Estimated by a model fitted to DFT

GaSb(100) with a Gd₂BiO₂(001) overlayer | surrogate r²SCAN+rVV10 (remark: this method failed a lab check: work of separation) | W_sep: 2.05 J/m^2
PtSi(011) with a Ti₂O₃(011̄2) overlayer | surrogate r²SCAN+rVV10 | W_sep: 1.56 J/m^2
Ru₅Si₃(010) with a TiGa₃(112) overlayer | surrogate r²SCAN+rVV10 | W_sep: 3.65 J/m^2
P63/mmc Tb(0001) on P6/mmm YCu5(11-21) | surrogate r²SCAN+rVV10 | W_sep: 2.98 J/m^2
P4/mmm TiAl(110) on Pnnm PtO2(100) | surrogate r²SCAN+rVV10 (remark: this method failed a lab check: work of separation) | W_sep: 5.41 J/m^2
CeO₂(111) with a ZrH₂(101) overlayer | surrogate r²SCAN+rVV10 (remark: this method failed a lab check: work of separation) | W_sep: 1.74 J/m^2
Tb₂O₂Te(101) with an In(101) overlayer | surrogate r²SCAN+rVV10 (remark: this method failed a lab check: work of separation) | W_sep: 0.77 J/m^2
Na₂S(111) with a Ni₃N(0001) overlayer | surrogate r²SCAN+rVV10 (remark: this method failed a lab check: work of separation) | W_sep: 0.75 J/m^2
MgAl₂O₄(111) with a CdF₂(111) overlayer | surrogate r²SCAN+rVV10 | W_sep: 2.07 J/m^2
SrTl(110) with a ZrAl₃(001) overlayer | surrogate r²SCAN+rVV10 | W_sep: 1.68 J/m^2
TmMg(110) with an As(0001) overlayer | surrogate r²SCAN+rVV10 | W_sep: 1.97 J/m^2
P4/mbm Nb3Si2(100) on R-3m PtTe(0001) | surrogate r²SCAN+rVV10 | W_sep: 2.07 J/m^2
Ag(001)/TiAl-terminated Ti₃AlC(001) (antiperovskite structure) stack | surrogate r²SCAN+rVV10 (remark: this method has passed no lab check, and failed one on pairs that react) | W_sep: 2.31 J/m^2
PtGe₂(110) with a PrMg₂(110) overlayer | surrogate r²SCAN+rVV10 | W_sep: 2.67 J/m^2
Ba₃GeO(010) with a Cu(100) overlayer | surrogate r²SCAN+rVV10 (remark: this method failed a lab check: work of separation) | W_sep: 1 J/m^2
KI(100) with a CuAlTe₂(110) overlayer | surrogate r²SCAN+rVV10 | W_sep: 0.24 J/m^2
MgO₂H₂(0001) with a TaB(111) overlayer | surrogate r²SCAN+rVV10 (remark: this method failed a lab check: work of separation) | W_sep: 0.67 J/m^2
MgTiO₃(0001) with a TmMg(100) overlayer | surrogate r²SCAN+rVV10 (remark: this method failed a lab check: work of separation) | W_sep: 2.12 J/m^2
KH(110) with an Ag₅SbS₄(010) overlayer | surrogate r²SCAN+rVV10 | W_sep: 0.65 J/m^2
I-42m Cu2WS4(001) on I-42d CuAlTe2(001) | surrogate r²SCAN+rVV10 | W_sep: 0.17 J/m^2
P42/mnm IrO2(100) on P63/mmc Ru(10-10) | surrogate r²SCAN+rVV10 | W_sep: 3.44 J/m^2
I4/mmm In(110) on Ccce AuSn4(001) | surrogate r²SCAN+rVV10 | W_sep: 1.08 J/m^2
Pm-3m ZrRu(110) on P-62m Pd2Si(10-10) | surrogate r²SCAN+rVV10 | W_sep: 3.88 J/m^2
LaSb(100) with an ErMg(111) overlayer | surrogate r²SCAN+rVV10 | W_sep: 1.56 J/m^2